Estimated by a model fitted to DFT

* P2/c MgWO4(010) on P63/mmc BaNiO3(11-20): ML-estimated r²SCAN+rVV10 work of separation 1.15 J/m²
* Co2Si(100) [Pnma] covered by Cr3Si(100) [Pm-3n]: ML-estimated r²SCAN+rVV10 work of separation 5.13 J/m²
* V3B4(001) [Immm] covered by ScGe(010) [Cmcm]: ML-estimated r²SCAN+rVV10 work of separation 3.08 J/m²
* MnF2(100) [P4_2/mnm] covered by ScVO4(101) [I4_1/amd]: ML-estimated r²SCAN+rVV10 work of separation 0.76 J/m²
* TaRu(111) [P4/mmm] covered by PrCd(110) [Pm-3m]: ML-estimated r²SCAN+rVV10 work of separation 3.38 J/m²
* La2O2Se(0001) [P-3m1] covered by NiGe(101) [Pnma]: ML-estimated r²SCAN+rVV10 (remark: this method failed a lab check: work of separation) work of separation 1.03 J/m²
* LuPO4(110) [I4_1/amd] covered by Ti3Al(10-10) [P6_3/mmc]: ML-estimated r²SCAN+rVV10 (remark: this method failed a lab check: work of separation) work of separation 1.51 J/m²
* TiO2(100) [P4_2/mnm] covered by LaTe(100) [Fm-3m]: ML-estimated r²SCAN+rVV10 (remark: this method failed a lab check: work of separation) work of separation 1.61 J/m²
* CoGa(110) [Pm-3m] covered by YB4(001) [P4/mbm]: ML-estimated r²SCAN+rVV10 work of separation 2.61 J/m²
* W(100) [Im-3m] covered by Mo(110) [Im-3m]: ML-estimated r²SCAN+rVV10 work of separation 5.98 J/m²
* OsAl2(001) [I4/mmm] covered by BaF2(111) [Fm-3m]: ML-estimated r²SCAN+rVV10 work of separation 0.83 J/m²
* P63/mmc Tc(0001) on R-3c RhF3(01-12): ML-estimated r²SCAN+rVV10 (remark: this method failed a lab check: work of separation) work of separation 2.33 J/m²